Ga2SiTe [I-42d], (110) surface; ML-r2SCAN+rVV10; estimated surface band gap 0.73 eV
(100)-oriented triclinic N$_{5}$Se$_{2}$Ta$_{2}$Y$_{3}$ surface [#2]; ML-r²SCAN; estimated surface band gap 0.99 eV
(100)-oriented half-Heusler AlGeLi surface; ML-r²SCAN; estimated surface band gap 0.07 eV
(101)-oriented orthorhombic LaMg$_{2}$O$_{6}$V surface [#63]; ML-r²SCAN; estimated surface band gap 3.38 eV
(110)-oriented cubic MoO$_{6}$PbRa$_{2}$ surface [#225]; ML-r²SCAN; estimated surface band gap 1.37 eV
Bi2CoO4 [P4/ncc], (001) surface; ML-r²SCAN; estimated surface band gap 1.52 eV
orthorhombic strontium thiogallate (SrGa$_{2}$S$_{4}$) [#66], (011) face; ML-r2SCAN+rVV10; estimated surface band gap 2.90 eV
(011)-oriented monoclinic MnNp$_{3}$O$_{11}$Sr$_{2}$ surface [#14]; ML-r2SCAN+U; estimated surface band gap 0.83 eV